Machine-learning estimates, not calculations

crystal, space group, system, method, result
zinc-blende AlAs, F-43m, nearest-neighbor pair of a Mn_i interstitial and Cd on the Al site, estimated HSE06, association energy for Cd_Al(-1) + Mn_i(+2) → Cd_Al–Mn_i(+1) 0.97 eV
β-Ga2O3, -, Si on Ga's site next to interstitial Li, estimated HSE06, complex binding energy with E_F at the conduction band's bottom -0.36 eV
zinc-blende GaP, -, Be_Ga-Se_P complex, ML-estimated HSE06, charge-neutral pair binding energy 2.85 eV
Si-I, -, interstitial C next to interstitial Co, surrogate HSE06, E_B (neutral) 1.56 eV
wurtzite AlN, P63mc, Si_N-Cr_i pair, ML-estimated HSE06, charge-conserving binding energy for Si_N(0) + Cr_i(+1) → Si_N–Cr_i(+1) 2 eV
"SiGe, ordered as zinc blende (the real alloy is random)", -, Sc occupying one Ge site paired with a single Si vacancy at nearest-neighbour distance, ML-HSE06, neutral binding energy 1.59 eV
baddeleyite-type HfO2, -, La atom occupying a Hf site next to interstitial Co, ML-HSE06, binding energy (Fermi level at the conduction band's bottom) 0.19 eV
"crystalline InGaZnO4, with Ga and Zn ordered in rows", -, Sc_Ga substitutional defect and Al substituting for Ga side by side, ML-predicted HSE06, binding energy for Al_Ga(0) + Sc_Ga(0) → Al_Ga–Sc_Ga(0) 0.04 eV
bixbyite In2O3, -, O_i interstitial beside the In vacancy, ML-HSE06, binding energy for v_In(0) + O_i(+1) → v_In–O_i(+1) 2 eV
zinc-blende GaAs, -, vacancy on the Ga sublattice and Li at a site normally held by Ga side by side, ML-estimated HSE06, defect-pair binding energy for Li_Ga(-1) + v_Ga(0) → Li_Ga–v_Ga(-1) 0.88 eV
wurtzite GaN, P63mc, 1NN complex of Zn at a site normally held by Ga with a single Cd atom replacing Ga, ML-estimated HSE06, binding energy (positive if they attract) (Fermi level at mid-gap) -0.49 eV
wurtzite ZnO, -, nearest-neighbour configuration of substitutional In on the Zn site and substitutional Sr on the Zn site, estimated HSE06, binding energy of the pair in charge state +1 -0.03 eV